formula; symmetry; system; method; κL [W/m-K]
Na2Zr3OF12; R-3m; evaluated at temperature T = 300 K; ML-DFT-r2SCAN; 1.7
Ag3VSe4; P-43m; evaluated at temperature T = 300 K; ML-DFT-r2SCAN; 1.2
Cs4BiSbCl12; I41/amd; at 300 K; ML-r2SCAN+rVV10; 0.4
CoTa2O6; Pbcn; at 300 K; ML-r2SCAN+U; 6
K3Gd(CO3)3; Ama2; evaluated at temperature T = 300 K; ML-DFT-r2SCAN; 0.8
BiScWO6; P-31c; at 300 K; ML-DFT-r2SCAN; 1.9
Dy2TeO6; P321; evaluated at temperature T = 300 K; ML-DFT-r2SCAN; 5
CrAu2Se6; R3; at 300 K; ML-r2SCAN+rVV10; 5
NbVAg6Te4Se4; Cmm2; evaluated at temperature T = 300 K; ML-DFT-r2SCAN; 1.1
Sr2CaTi3O9; C2/c; evaluated at temperature T = 300 K; ML-DFT-r2SCAN; 2.8
SrCaZnSb2; Cmc21; evaluated at temperature T = 300 K; ML-r2SCAN+rVV10; 1.8
Ba7Te10; R32; evaluated at temperature T = 300 K; ML-r2SCAN+rVV10; 0.6
SrZn(SO4)2; R-3; evaluated at temperature T = 300 K; ML-DFT-r2SCAN; 1.8
CuMgMoO4; C2/c; evaluated at temperature T = 300 K; ML-DFT-r2SCAN; 5
ordered TlAlW1.5Mo0.5O8; P1; evaluated at temperature T = 300 K; ML-r2SCAN+U; 1.1
SrZnCu6H12I4O12; P-1; evaluated at temperature T = 300 K; ML-DFT-r2SCAN; 1.5